Rough figures, taken from calculations and perturbed at random

formula & symmetry & system & theory & remark & result \\
\hline
β-Si3N4 & P63/m & nearest-neighbor pair of an O interstitial and a H_i interstitial & approximate HSE06 & the host may rearrange around O_i(-2) & pair binding energy at total charge -3 -0.45 eV \\
HfZrO4 & Pc & Ga on Hf's site next to W on Hf's site, an ordered alloy & approximate HSE06 & some electrons of Ga_Hf–W_Hf(-7) may be the host's own; Ga_Hf–W_Hf(-7) may not be converged; the host may rearrange around Ga_Hf–W_Hf(-7); some electrons of Ga_Hf(-3) may be the host's own; the host may rearrange around Ga_Hf(-3); some electrons of W_Hf(-4) may be the host's own; a level of Ga_Hf–W_Hf may be missing & binding energy associated with Ga_Hf(-3) + W_Hf(-4) → Ga_Hf–W_Hf(-7) -0.53 eV \\
4H-CSi & - & vanadium-for-silicon substitution next to a germanium-for-silicon substitution & approximate HSE06 & - & binding energy E$_{b}$ (energy cost of separating the pair) for (Ge$_\text{Si}$-vanadium$_\text{Si}$) (q = -1) from Ge$_\text{Si}$ (q = 0) + vanadium$_\text{Si}$ (q = -1) -0.46 eV \\
zinc-blende GaSb & F-43m & nearest-neighbor pair of a Zn atom occupying a Ga site and Si in place of one Sb atom & approximate HSE06 & - & binding energy of the -2 complex -0.5 eV \\
Si-I & - & one Fe atom in an interstitial position and one B atom in place of a host Si atom on neighbouring sites & approximate HSE06 & - & binding energy for all-neutral constituents 0.87 eV \\
crystalline InGaZnO4, with Ga and Zn ordered in rows & - & vacancy of O next to interstitial H & approximate HSE06 & - & binding energy of the pair in charge state +1 1.11 eV \\
rutile GeO2 & - & nearest-neighbor pair of Si on the Ge site and a Ga_Ge substitution & approximate HSE06 & - & fixed-charge binding energy (q = -1) 0.36 eV \\
2H-MoS2 & P63/mmc & extra H atom between lattice sites directly beside one O atom in place of a host S atom & approximate HSE06 & - & binding energy (positive if they attract) (O_S(0) + H_i(+1) → O_S–H_i(+1)) 1.31 eV \\
anatase TiO2 & I41/amd & N_O substitutional defect and N substituting for O on neighbouring sites & approximate HSE06 & a level of N_O–N_O may be missing & energy lowering upon pairing, N_O(-1) + N_O(-1) → N_O–N_O(-2) -0.16 eV \\
β-Ga2O3 & - & Al at a site normally held by Ga paired with a single Ga vacancy at nearest-neighbour distance & approximate HSE06 & Al_Ga–v_Ga(+1) can rearrange into a lower defect; Al_Ga–v_Ga can rearrange into a lower defect; v_Ga(+1) can rearrange into a lower defect; the host may rearrange around v_Ga(+1); v_Ga can rearrange into a lower defect & charge-conserving binding energy for Al_Ga(0) + v_Ga(+1) → Al_Ga–v_Ga(+1) -0.94 eV \\
cuprite Cu2O & - & complex of the V_Cu defect and a vacant Cu site at nearest-neighbour separation & approximate HSE06 & the host may rearrange around v_Cu(0) & energy lowering upon pairing, v_Cu(0) + v_Cu(0) → v_Cu–v_Cu(0) 0.1 eV \\
zinc-blende SiGe & - & Sn at a site normally held by Ge next to an empty Ge lattice site, an ordered alloy & approximate HSE06 & Sn_Ge–v_Ge(0) can rearrange into a lower defect; Sn_Ge(0) can rearrange into a lower defect; v_Ge(0) can rearrange into a lower defect & Fermi-level-dependent binding energy at the valence band's top 0.05 eV \\
fluorite CaF2 & - & Y atom occupying a Ca site paired with a V_Ca vacancy & approximate HSE06 & the host may rearrange around v_Ca(0) & binding energy of the neutral pair 7.84 eV \\
zinc-blende CdTe & F-43m & nearest-neighbour configuration of one Cl atom in place of a host Te atom and an extra H atom between lattice sites & approximate HSE06 & - & complex binding energy with E_F at mid-gap -0.18 eV \\
monoclinic ZrO2 & P21/c & N on O's site next to Y on Zr's site & approximate HSE06 & N_O–Y_Zr(+6) has rearranged away from the named sites; the host may rearrange around N_O–Y_Zr(+6); N_O–Y_Zr(+6) may not be converged; the host may rearrange around Y_Zr(+1) & binding energy for N_O(+5) + Y_Zr(+1) → N_O–Y_Zr(+6) 1.21 eV \\
α-Al2O3 & - & nearest-neighbor pair of an O interstitial and a H_i interstitial & approximate HSE06 & - & binding energy (attraction positive) for H_i(+1) + O_i(-2) → H_i–O_i(-1) 1.97 eV \\
wurtzite AlN & P63mc & S occupying one N site next to B on the Al sublattice & approximate HSE06 & - & binding energy of the complex formed via B_Al(0) + S_N(0) + e⁻ → B_Al–S_N(-1) 1.95 eV \\
orthorhombic Si2N2O & - & N on O's site next to O on N's site & approximate HSE06 & - & binding energy (Fermi level at the valence band's top) -0.5 eV \\
hafnon, HfSiO4 & - & interstitial H immediately neighbouring a vacancy on the O sublattice & approximate HSE06 & - & fixed-charge binding energy (q = +3) 0.28 eV \\
wurtzite GaN & - & P on the N sublattice in the first coordination shell of an interstitial Be atom & approximate HSE06 & the host may rearrange around P_N–Be_i(0) & complex binding energy for total charge 0 0.29 eV \\
diamond-cubic Ge & Fd-3m & nearest-neighbor pair of an oxygen atom at an interstitial site and a sulfur atom occupying a germanium site & approximate HSE06 & - & binding energy (positive if they attract) (S_Ge(0) + O_i(0) → S_Ge–O_i(0)) 0.06 eV \\
monoclinic HfO2 & - & Sc-on-Hf substitution next to Lu substituting for Hf & approximate HSE06 & - & binding energy (positive if they attract) (Lu_Hf(0) + Sc_Hf(0) → Lu_Hf–Sc_Hf(0)) 0.74 eV \\
alpha-quartz SiO2 & P3221 & complex of gallium at a silicon site and a sulfur atom occupying an oxygen site & approximate HSE06 & Ga_Si–S_O(+3) has rearranged away from the named sites; Ga_Si–S_O(+3) may not be converged; S_O(+2) may not be converged; the host may rearrange around S_O(+2) & binding energy (positive if they attract) (Ga_Si(+1) + S_O(+2) → Ga_Si–S_O(+3)) 5.19 eV \\
zinc-blende InP & - & C_P substitution next to P substituting for In & approximate HSE06 & - & energy gain upon C_P(-1) + P_In(0) → C_P–P_In(-1) -0.02 eV \\